Estimates, from a fitted model

ML-estimated energy gap [electronvolts]
BaP2Se6: 2.36
Os0.98Ge0.02S2: 2.04
Cu2InS4Tm: 1.99
Cd6Cs2S7: 2.51
La2GdO4Cl0.94Br0.06: 5.16
Y4AlBiSe9: 1.40
TlCuAs0.85Nb0.15Se3: 1.22
GeLaRbSe4: 2.48
AsCaK: 1.27
Ba2Mg0.62Zn0.38TeO6: 4.07
Ta0.3Nb0.7FeO4: 1.91
Zn0.016Cd0.784In2.1Ag0.1Te4: 1.03
AsCo3F3O4: 3.75
CsInTe6Zr2: 0.69
Ce4S4Se3: 1.32
BaF10Si2: 11.06